Estimated by a model fitted to DFT

HfB2 (0001) [P6/mmm]/CrBr3 (0001) [R-3] interface
functional: ML-r²SCAN+rVV10
remark: this method failed a lab check: work of separation
work of separation (WoS): 1.61 J m-2

SrZnF4 (001) [I41/a]/IrP3 (100) [Im-3] interface
functional: ML-r²SCAN+rVV10
work of separation (WoS): 0.48 J m-2

Ta2C (0001) [P-3m1]/TiRu (100) [Pm-3m] interface
functional: ML-r²SCAN+rVV10
work of separation (WoS): 5.57 J m-2

Sr (111)/N-terminated antiperovskite-structured Ti3AlN (111) interface
functional: ML-r²SCAN+rVV10
remark: this method has passed no lab check, and failed one on pairs that react
interfacial cleavage energy: 1.83 J m-2

Sr3SiO (001) [Pnma]/Tl2PtCl6 (110) [Fm-3m] interface
functional: ML-r²SCAN+rVV10
work of separation (WoS): 1.81 J m-2

Pd7Se2 (001) [P21/c]/Au (111) [Fm-3m] interface
functional: ML-r²SCAN+rVV10
work of separation (WoS): 2.08 J m-2

Pb (111)/B-type pentoxide-structured Ta2O5 (111) interface
functional: ML-r²SCAN+rVV10
remark: this method failed a lab check: a work of adhesion's change between two substrates
interfacial cleavage energy: 0.41 J m-2

Pbca PdSe2(001) on F-43m AlAs(110)
functional: ML-r²SCAN+rVV10
work of separation (WoS): 0.38 J m-2